Task: estimate the ML-r²SCAN result for Mo49Co33Y18 amorphous alloy (at.%) (remark: a learned potential made the glass).
Answer: energy of formation ΔE_f 0.25 eV/atom

Task: estimate the ML-HSE06 result for TlBiSnO6 [P312, trigonal].
Answer: estimated E_g 0.95 eV

Q: What does ML-RPBE give for the (0001) surface of Sc9Ni2Ge26 [P-3m1]?
A: The ΔE_N (RPBE) is 0.46 eV.

Q: What does ML-r2SCAN+rVV10 with HSE06 band edges give for V(110) in contact with KTaO3(110)?
A: The n-type Schottky barrier is -0.35 eV.

Q: What does ML-HSE06 + spin-orbit coupling give for an In0.5Al0.4375Ga0.0625As/InAs1−xPx (x = 0.6875) heterostructure on a (001) InP substrate (remark: this method failed a lab check)?
A: The VBO (In0.5Al0.4375Ga0.0625As − InAs0.3125P0.6875) is 0.01 eV.

Task: estimate the ML-HSE06 result for Li2TiSnTe4 [Pmn2_1, orthorhombic].
Answer: estimated E_g 1.21 eV

Task: estimate the ML-r2SCAN+rVV10 result for Bi(0001) in contact with Mo2N(001) (remark: this method failed a lab check).
Answer: work of separation 1.31 J/m^2

Q: What does ML-HSE06 + spin-orbit coupling give for a ZnxCd1−xSe (x = 0.25)/In0.125Al0.875As0.125P0.0625Sb0.8125 heterostructure on a (001) ZnTe substrate (remark: this method failed a lab check)?
A: The CBO (In0.125Al0.875As0.125P0.0625Sb0.8125 − Zn0.25Cd0.75Se) is 1.11 eV.

Task: estimate the ML-r²SCAN result for Tl2Ce4O11 [P2_1/c, monoclinic] (remark: without LO-TO splitting).
Answer: highest optical phonon frequency at Γ 662 1/cm

Q: What does ML-HSE06 give for an Y2NiSiO6(100) slab [Cmc2_1, orthorhombic] (from the bulk band edges)?
A: The E_vac − E_VBM is 6.20 eV.

Task: estimate the ML-HSE06 + spin-orbit coupling result for a Si1−xGex (x = 0.28125)/AlP heterostructure on a (001) GaAs substrate (remark: this method failed a lab check).
Answer: VBO (Si0.71875Ge0.28125 − AlP) 0.95 eV

Task: estimate the ML-r2SCAN+rVV10 with HSE06 band edges result for O replacing As in Cd2GeSiAs4 [I-4, tetragonal] (remark: further charges may be stable).
Answer: transition level ε(0/+) measured from the VBM 0.43 eV

Task: estimate the ML-DD-RSH-CAM with spin-orbit coupling result for BaCa2La6Se12 [P-1, triclinic].
Answer: estimated E_g 2.67 eV

Task: estimate the ML-HSE06 result for Ni on Mg's site in MgCd2ZnSe4 [I-4] (remark: further charges may be stable).
Answer: transition level ε(-/0) measured from the VBM 2.01 eV

Task: estimate the ML-r²SCAN result for a neutral vacancy on the O sublattice in VNO5 [C2/c, monoclinic] (O-rich limit).
Answer: energy of formation 0.82 eV

Task: estimate the ML-r2SCAN+rVV10 result for a film of trigonal TiTe2(0001) on cubic BaO(100) (remark: this method failed a lab check).
Answer: work of separation 0.45 J/m^2

Task: estimate the ML-r²SCAN result for a dilute Ag impurity in Zr [P6_3/mmc, hexagonal].
Answer: dissolution energy from the elemental solute 0.29 eV

Q: What does ML-r2SCAN+rVV10 give for a-Ta3Te97 (at.%) (remark: a learned potential made the glass)?
A: The mass density (ρ) is 5.79 g/cc.

Q: What does ML-r2SCAN+rVV10 with HSE06 band edges give for V(110) in contact with Si-terminated La2SiO5(010)?
A: The n-type Schottky barrier is 1.66 eV.

Task: estimate the ML-r2SCAN+U result for BaSr2Mn2O7 [I4/mmm, tetragonal].
Answer: G-modulus 88 GPa

Q: What does ML-r²SCAN give for a neutral Ag vacancy in Ba3Ag9Au2 [Immm] (Ag-rich)?
A: The energy of formation is 0.47 eV.

Q: What does ML-r2SCAN+rVV10 give for CdIn2O4 [I-4, tetragonal]?
A: The G-modulus is 17.8 GPa.

Task: estimate the ML model of the study of a defect (r2SCAN, against HSE06's band edges) result for Ga replacing Zn in ZnGeP2 [I-42d, tetragonal] (remark: further charges may be stable).
Answer: ΔE_f of the defect at midgap under optimal growth conditions for its formation 0.33 eV

Task: estimate the ML-r²SCAN result for V3Mo2In [P4/mmm].
Answer: heat of formation -0.05 eV/atom

Task: estimate the ML-DD-RSH-CAM result for Bi on Ba's site in BaZnAsF [P4/nmm] (remark: further charges may be stable).
Answer: transition level ε(-/0) measured from the VBM 1.43 eV

Task: estimate the ML-r2SCAN+rVV10 with HSE06 band edges result for an Os(0001) contact to BiOBr monolayer (remark: this method failed a lab check).
Answer: n-type Schottky barrier -0.36 eV

Task: estimate the ML-r2SCAN+rVV10 result for a-Hf0.81Y0.19O0.91N0.66 (remark: a learned potential made the glass).
Answer: Young's modulus E 151 GPa

Q: What does ML-HSE06 give for GaTlP2 [P-4m2]?
A: The ε_inf is 11.3.

Task: estimate the ML-r2SCAN+D3 result for a-Ge17As46S37 (at.%) (remark: a learned potential made the glass).
Answer: estimated bandgap without tail states 1.64 eV

Q: What does ML-r2SCAN+U give for Ba2MnO4 [I4_1/acd, tetragonal] (temp. 300 K)?
A: The lattice thermal conductivity without isotope scattering is 5.1 W/m-K.

Q: What does ML-HSE06 give for Rb2MnV2O7 [P42/mnm]?
A: The estimated E_g is 3.71 eV.